Estimates, from a fitted model

Table. ML-estimated Debye temperature [K].
PtSb1.51Sn0.49 is 251
Mg2Nd2.91La0.09Sb3O14 is 491
Ga1.53Ti0.47O3 is 573
MnNi3N is 372
Au2C3 (space group P63/mmc, hexagonal) is 238
HfGeRu is 348
KTm2ScS5 is 285
Bi2Er3 is 185
LuAgP2 is 293
Ba0.92Ni4Sb4Sn8 is 262
Ba4Sr2GdFe3 is 126
BiCu3Nb4O12 (space group Im-3) is 430
YAl8Ni4 is 545
Sr3Sb2 is 198
LaPt1.19Si0.81 is 204
Rb2BiO3 (space group Pnn2) is 200
CeOsGe3 (space group I4mm) is 265
TiBRh is 513
SrPdPb2 is 160
Rb3Cu7 is 172
TiCuIn is 331
AgCd3V3O7 is 370
LaCr2As2 is 286
Co0.42Ru0.58Si is 510
SbRuS is 420
HfCu3S5O20 is 360
DyAs2Pd4 is 228
Eu0.98Ca0.02O0.96 is 346
KCrP2O7 (space group P2/c) is 480
HfNi3N is 331
DySi12Ru4 is 545
ScCo2Ge2 is 411